Learned estimates of DFT results for materials that may not exist (not first-principles results)

compound & symmetry & case & theory & remark & result \\
\hline
Y2Rh3Au & R-3m & - & ML-r2SCAN & - & R at λ = 450 nm 59.2 % \\
elpasolite K2LiInF6 & - & - & ML-r2SCAN & - & E_g (r2SCAN, no SOC) 6.55 eV \\
La2Pd2Se & R-3m & - & ML-r2SCAN+rVV10 & - & C13 55 GPa \\
Sc2GaBi & Cmcm & - & ML-r2SCAN & - & visible light transmission (VLT) through a 10 nm film 27.3 % \\
Mo2Ir3Rh & P4/mmm & - & ML-r2SCAN & - & worst-axis resistivity scaling figure of merit ρ_0 × λ 12.6 ×10⁻¹⁶ Ω m² \\
LaMg4Mn2As5 & P-31m & - & ML-HSE06 & - & estimated min. direct gap 1.68 eV \\
Y3Sc3SnTe3As2 & P4/mmm & - & ML-r2SCAN & - & minimum unscreened plasma frequency 2.68 eV \\
SrRh3(GaO3)4 & R32 & - & ML-r2SCAN+U & - & ρλ 103 ×10⁻¹⁶ Ω m² \\
Er2CF2 & R-3m & calculated at 300 K & ML-r2SCAN+rVV10 & - & median heat-carrier MFP 30.1 nm \\
ordered FeAl0.5Ga0.5 & Fm-3m & - & ML-r2SCAN & - & free-carrier plasma energy without interband screening 4.31 eV \\
InIr4Pd4S11 & Imm2 & - & ML-r2SCAN & probably metallic, and in good metals electrons carry most of the heat & amorphous limit of the lattice thermal conductivity 0.740 W m⁻¹ K⁻¹ \\
GaP0.9375Sb0.0625/In0.1875Al0.8125As0.5625P0.4375 heterostructure, (001) orientation, at the in-plane lattice constant of GaP & - & - & ML-HSE06 with spin–orbit coupling & - & estimated E_g(GaP0.9375Sb0.0625) 1.92 eV \\
ordered Hg0.5Zn0.5Te & I-42d & Na_Hg defect, in the growth limit that most favours this defect & ML-r2SCAN+rVV10 with HSE06 band edges & further charges may be stable & ΔE_f(q = +1) with the Fermi energy at the VBM 1.57 eV \\
LiBiS3O6Cl4 & Pnma & - & ML-r2SCAN+rVV10 & - & CB1–CB2 separation 0.00 eV \\
Eu6Cu3Sn6Se8O9 & Cm & - & ML-r2SCAN & - & cell volume per atom 19.8 Å3/atom \\